Machine-learning estimates.

At the ML-r2SCAN with HSE06 band edges level, Mg replacing Ga (Mg_Ga) in Ga4O8Si (C2/m, #12) (remark: further charges may be stable) shows a transition level above valence band (0/-1) of 1.36 eV.
According to ML-r2SCAN+rVV10 with HSE06 band edges, Li replacing Sr (Li_Sr) in GeOSr3 (Pnma, #62) (remark: further charges may be stable) has a transition level above valence band (0/-1) of 0.00 eV.
At the ML-HSE06 level, N replacing Se (N_Se) in Ba2P2Se6 (barium hexaselenohypodiphosphate) (P21/c, #14) (remark: further charges may be stable) shows a transition level above valence band (0/-1) of 0.86 eV.
At the ML-HSE06 level, Cd replacing Ba (Cd_Ba) in BaO (barium monoxide) (Fm-3m, #225) (remark: further charges may be stable) shows a transition level above valence band (0/-1) of 3.19 eV.